Rough figures, taken from calculations and perturbed at random.

What does approximate HSE give for the pairing energy (positive = bound) for neutral pair from neutral constituents of Si on Zr's site next to Ta on Zr's site in monoclinic ZrO2 (P21/c)? 0.04 eV.
[approximate HSE] The pairing energy (positive = bound) for neutral pair from neutral constituents for N on C's site next to a vacancy of C in 3C-SiC (F-43m) is 0.80 eV.
In this work, the pairing energy (positive = bound) for neutral pair from neutral constituents for F substituting for O next to Si substituting for Hf in m-HfO2 at the approximate HSE level is 1.5 eV.
This section concerns Au on Si's site next to Te on Si's site in diamond cubic Si (Fd-3m), whose pairing energy (positive = bound) for neutral pair from neutral constituents in approximate HSE is about 1.79 eV.
Next is Si substituting for In next to Sn substituting for In in cubic InP (F-43m), where approximate HSE puts the pairing energy (positive = bound) for neutral pair from neutral constituents at -0.6 eV.
In this work, the pairing energy (positive = bound) for neutral pair from neutral constituents for a substitutional Pt impurity next to a substitutional S impurity in diamond cubic Si (Fd-3m) at the approximate HSE level is about 1.59 eV.
Property: pairing energy (positive = bound) for neutral pair from neutral constituents; system: F substituting for O next to Sn substituting for In in bixbyite In2O3; approximate HSE value: about -0.57 eV.
The entry for N substituting for P next to Zn substituting for In in ZB InP records the approximate HSE pairing energy (positive = bound) for neutral pair from neutral constituents as 0.19 eV.
For the pairing energy (positive = bound) for neutral pair from neutral constituents for As on Ga's site next to As on Ga's site in zinc-blende GaAs (F-43m) (remark: the host may rearrange around As_Ga–As_Ga(0)), the approximate HSE value is 0.10 eV.
The approximate HSE prediction for the pairing energy (positive = bound) for neutral pair from neutral constituents of C substituting for S next to Cl substituting for S in 2H-MoS2 is about 0.67 eV.
For a H interstitial defect next to a H interstitial defect in 3C-SiC, the pairing energy (positive = bound) for neutral pair from neutral constituents at the approximate HSE level of theory is about 2.62 eV.
The approximate HSE value of the pairing energy (positive = bound) for neutral pair from neutral constituents for Ca substituting for La next to F substituting for O in rhombohedral LaAlO3 is 5.4 eV.
Approximate HSE | Al substituting for Si next to a H interstitial defect in β-Si3N4 | pairing energy (positive = bound) for neutral pair from neutral constituents | about 4.0 eV
Result for Ga substituting for Al next to Mg substituting for Al in w-AlN, approximate HSE level, pairing energy (positive = bound) for neutral pair from neutral constituents: 0.08 eV.
